{"formula": "ZrZnGa(001) surface", "sg": "P4/nmm", "xc": "ML-DFT (r2SCAN)", "work function [eV]": 4.14}
{"formula": "ScMgFeO4", "sg": "Pnma", "case": "(100) surface", "xc": "ML-DFT (r2SCAN)", "ionization potential [eV]": 4.91}
{"formula": "Nb2B3(010) [Cmcm]/GeAsSe(001) [Pnna] Schottky contact", "xc": "ML-r2SCAN+rVV10 with HSE06 band edges", "remark": "this method failed a lab check", "electron barrier [eV]": 1.23}
{"formula": "Pd(001)/Ti2N(101)", "xc": "ML-r2SCAN+rVV10", "remark": "this method failed a lab check", "work of separation [J/m²]": 4.18}
{"formula": "interface of PbTiO3 with SrGeO3, (001) orientation, at the in-plane lattice constant of SrTiO3", "xc": "an ML model of a dielectric-dependent hybrid with spin–orbit coupling", "remark": "this method failed a lab check", "electron barrier from the first layer into the second [eV]": -1.36}
{"formula": "Ba4Lu2InAs2Au16", "sg": "F222", "xc": "ML-DFT (r2SCAN)", "energy of formation [eV per atom]": -0.68}
{"formula": "film of Bi2SiO5(110) [Cmc2_1] on Si(111) [Fd-3m]", "xc": "ML-r2SCAN+rVV10 with HSE06 band edges", "valence offset (film less substrate) [eV]": -2.25}
{"formula": "WMo2C3", "sg": "P4/mmm", "xc": "ML-hybrid DFT (HSE06)", "predicted band gap [eV]": 0.00}
{"formula": "Ca17CCoTi6Ge2O36", "sg": "I4mm", "xc": "ML-DFT (r2SCAN)", "electronic permittivity by r2SCAN": 4.31}
{"formula": "ordered ZrSn0.25Ge0.75(10-10) surface", "sg": "P6_3/mmc", "xc": "ML-DFT (r2SCAN)", "surface energy [J/m²]": 1.34}
{"formula": "Fm-3m Li2Se(111) on Fm-3m Al(111)", "xc": "ML-r2SCAN+rVV10", "remark": "this method failed a lab check", "work of separation [J/m²]": 0.50}
{"formula": "aluminium telluride (Al2Te3)", "sg": "P6_1", "case": "temperature: 300", "xc": "ML-r2SCAN+rVV10", "mean lattice thermal conductivity with one isotope of each element at 300 K by the Boltzmann equation in r2SCAN [W/(m K)]": 2.94}
{"formula": "HgCd2S3", "sg": "Cc", "xc": "ML-HSE06 with spin-orbit coupling", "predicted band gap [eV]": 1.49}
{"formula": "NbCoSn half-Heusler", "xc": "ML-DFT (r2SCAN)", "hole mass [m_e]": 1.31}
{"formula": "YGe–CdSe(10-10) interface", "xc": "ML-DFT (r2SCAN)", "interface energy [J/m²]": -1.17}
{"formula": "amorphous Si65Zr21Ge14 oxide", "xc": "ML-r2SCAN+rVV10", "remark": "a learned potential made the glass", "formation energy [eV/atom]": -2.91}